Surrogate-model predictions

Crystal  Method  Remark  Work of separation [J/m²]
hexagonal AuSn(10-11) grown on monoclinic BiSe2(10-1)  ML-estimated r2SCAN+rVV10  this method failed a lab check: work of separation  1
CsCl-type SmRh(110) grown on body-centered tetragonal In(101)  ML-estimated r2SCAN+rVV10  -  1.98
rhombohedral PdCoO2(0001) grown on tetragonal HfH2(112)  ML-estimated r2SCAN+rVV10  -  4.71
tetragonal CoPt(001) grown on perovskite CaSnO3(100)  ML-estimated r2SCAN+rVV10  this method failed a lab check: work of separation  2.66
MoSi2-type TaNi2(112) grown on cubic ScPdSb(100)  ML-estimated r2SCAN+rVV10  this method failed a lab check: work of separation  3.11
orthorhombic SrBi2Ta2O9(100) grown on orthorhombic InGaN2(010) [wurtzite (10-10)]  ML-estimated r2SCAN+rVV10  -  1.5
orthorhombic InS(100) grown on tetragonal MgSiAs2(101)  ML-estimated r2SCAN+rVV10  -  0.79
P63/mmc PdTe(0001) on P63/mmc BaNiO3(10-10)  ML-estimated r2SCAN+rVV10  this method failed a lab check: work of separation  0.85
cubic MnSe(100) grown on tetragonal Sr2TiO4(001)  ML-estimated r2SCAN+rVV10  -  1.27
CrB-type NiB(010) grown on fcc Co(111)  ML-estimated r2SCAN+rVV10  -  3.82
Cmcm FeAl6(001) on P21/m TaSe3(001)  ML-estimated r2SCAN+rVV10  -  1.31
tetragonal InGaP2(001) [zincblende (100)] grown on orthorhombic BaH2(100)  ML-estimated r2SCAN+rVV10  -  1.42
hexagonal BaAgP(10-10) grown on orthorhombic BaH2(011)  ML-estimated r2SCAN+rVV10  -  0.67
hexagonal Hf5Ge3(10-10) grown on hexagonal MoS2(0001)  ML-estimated r2SCAN+rVV10  this method failed a lab check: work of separation  1.91
bcc Nb(110) grown on hexagonal LaSeF(0001)  ML-estimated r2SCAN+rVV10  this method failed a lab check: work of separation  0.99
Ir(001) on Si-ended Ti3SiC2(0001) (312 MAX structure)  ML-estimated r2SCAN+rVV10  this method has passed no lab check, and failed one on pairs that react  6.05